CaSr2Cs3I9 (No. 65)
functional: ML-r2SCAN+rVV10
cohesive energy: 3.28 eV/atom

CaPuCo2Sn2C (Cm)
functional: ML-DFT-r2SCAN
cohesive energy: 4.48 eV/atom

AlPbGeCl7 (No. 143)
functional: ML-r2SCAN+rVV10
cohesive energy: 3.40 eV/atom

CaTe2ThC5 (No. 10)
functional: ML-DFT-r2SCAN
cohesive energy: 6.18 eV/atom

GaZn12Ag3 (No. 123)
functional: ML-DFT-r2SCAN
cohesive energy: 1.79 eV/atom

Pb3Zr2Ca3Cs4O12 (No. 47)
functional: ML-r2SCAN+rVV10
cohesive energy: 5.19 eV/atom

PtZrSi2O7 (No. 5)
functional: ML-DFT-r2SCAN
cohesive energy: 6.36 eV/atom

Cr2MnCoO6 (No. 162)
functional: ML-DFT-r2SCAN
cohesive energy: 5.22 eV/atom

Rh4Si3P (No. 6)
functional: ML-DFT-r2SCAN
cohesive energy: 5.74 eV/atom

Ni2Pt2Mg3 (No. 12)
functional: ML-DFT-r2SCAN
cohesive energy: 4.14 eV/atom

S20H14 (No. 4)
functional: ML-r2SCAN+rVV10
cohesive energy: 2.95 eV/atom

MgP2 (C2/c)
functional: ML-DFT-r2SCAN
cohesive energy: 3.27 eV/atom

Cu3Pt2C2 (C2/m)
functional: ML-DFT-r2SCAN
cohesive energy: 5.35 eV/atom

Sn3SeS5 (No. 157)
functional: ML-r2SCAN+rVV10
cohesive energy: 3.68 eV/atom

PtPd12 (R-3)
functional: ML-DFT-r2SCAN
cohesive energy: 4.21 eV/atom

RbLiHfSe3 (P21/m)
functional: ML-r2SCAN+rVV10
cohesive energy: 4.43 eV/atom